ML-r²SCAN+U predicts that Zr2Mn3V4Pb6O27 (P-1) has an electron effective mass of 5.9 m_e.